Machine-learning estimates, not calculations

Within ML-estimated HSE, the Hf–Ta complex (Hfᵢ–Ta_Hf) in ordered Hf₀.₅Zr₀.₅O₂ in No. 7 (chemically ordered alloy) (remark: shallow levels aren't counted) is found to have an ε(3+/5+) − Ev of 3.6 eV.
Within surrogate HSE, the H–Sn complex (Hᵢ–Sn_Hf) in baddeleyite-type hafnium(IV) oxide (remark: shallow levels aren't counted) is found to have an ε(3-/-) − Ev of 4.81 eV.